Neural-network predictions for materials that may not exist:

Calculations on a (10-13)-oriented surface of hexagonal TiTaCAg [P63mc] with ML-r2SCAN yield a surface energy γ of 2.02 J m⁻².
Calculations on the (100) surface of K7RbZn4Te8 [P-1] with ML-r2SCAN+rVV10 yield a surface energy γ of 0.28 J m⁻².
With ML-r2SCAN, we obtain for a (110)-oriented surface of tetragonal La2Au2Pd [P4/mbm] a surface energy γ of 0.97 J m⁻².
Calculations on a (1-11)-oriented surface of triclinic CuMn2V3(PO4)6 [P1] with ML-r2SCAN yield a surface energy γ of 0.66 J m⁻².